{"compound": "Si0.78125Ge0.21875/Si0.5Ge0.46875Sn0.03125 on Si0.25Ge0.75(001)", "method": "ML-HSE06 + SOC", "remark": "this method failed a lab check", "VBO (Si0.78125Ge0.21875 − Si0.5Ge0.46875Sn0.03125) [eV]": -0.15}
{"compound": "Mn11H16Cl2N2O2Zn", "space_group": "No. 2", "method": "ML-HSE", "estimated VBM–CBM gap [eV]": 2.54}
{"compound": "amorphous Sb13P5Te47S35", "method": "ML-r2SCAN with HSE06's shift", "remark": "a learned potential made the glass; this method failed a lab check", "estimated optical band gap (Tauc) [eV]": 0.76}
{"compound": "Sr2Al2ReTe2Se5", "space_group": "No. 4", "method": "ML-r2SCAN and HSE06", "ε∞": 6.41}
{"compound": "Ba2NiTeO6", "space_group": "No. 87", "method": "ML-HSE", "ε∞": 4.03}
{"compound": "La3Mn2Ga3Fe4O17", "space_group": "No. 14", "method": "ML-HSE", "ε∞": 4.56}
{"compound": "ZrNi2Si2–SiGe(100) interface", "method": "ML-r2SCAN with HSE06 band edges", "remark": "this method failed a lab check", "Schottky barrier height for electrons [eV]": 0.70}
{"compound": "EuSbO4", "space_group": "P21/c", "system": "(110) surface", "method": "ML-r²SCAN", "specific surface energy [J m⁻²]": 1.09}